# Machine-learning estimates for materials that may not exist (not calculations)

| Crystal | Symmetry | System | Theory | Remark | Result |
|---|---|---|---|---|---|
| ordered CuTe₀.₅S₀.₅ | P6₃/mcm | - | ML-DFT-r2SCAN | - | αV/3 at room temperature 13.5 ppm/°C |
| Ca₂OTe | P4/nmm | - | ML-DD-r2SCANH with spin-orbit coupling | - | predicted energy gap 3.29 eV |
| AlBr₆Na₂Rb | Fm-3m | - | ML-r2SCAN+rVV10 | - | effective mass (holes) 2.20 m₀ |
| AgBi₅Te₂ | R-3m | (10-14) surface plane | ML-r2SCAN+rVV10 | - | surface energy 0.45 J m⁻² |
| Cr₂Mg₉O₂₃Ti₆ | R3 | - | ML-r2SCAN+U | - | rigidity modulus 95 GPa |
| In₆Na₆Sn₅Ti₅ | P2/c | - | ML-r2SCAN+rVV10 | - | rigidity modulus 22.8 GPa |
| Ba₈Ca₈IrRh₂Zn₂ | P-62m | - | ML-r2SCAN+rVV10 | - | formation enthalpy -0.14 eV per atom |
| melt-quenched amorphous 28.8Ta₂O₅–48.5SiO₂–22.7Y₂O₃ (mol%) | - | - | ML-DFT-r2SCAN | a learned potential made the glass | predicted gap with tail states 4.00 eV |
| NO₃Sr₂Ta | Cmcm | - | ML-DFT-r2SCAN | - | effective mass (holes) 0.47 m₀ |
| melt-quenched amorphous 62P₂O₅–38Sc₂O₃ (mol%) | - | - | ML-r2SCAN+rVV10 | a learned potential made the glass | elastic modulus 65 GPa |
| Ge₃Te₈Ti | P-3m1 | - | ML-PBEsol + SOC | - | resistivity ρ at 300 K 73 μΩ cm |
| melt-quenched amorphous 62.4HfO₂–15.6B₂O₃–22ZnO (mol%) | - | - | ML-r2SCAN+rVV10 | a learned potential made the glass | elastic modulus 118 GPa |